Properties predicted by machine learning for possibly hypothetical materials

ML-RPBE predicts that the (10-11) rhombohedral Nb3Mo3Mg2 surface [R32] has an adsorption energy of OH by RPBE of -1.63 eV.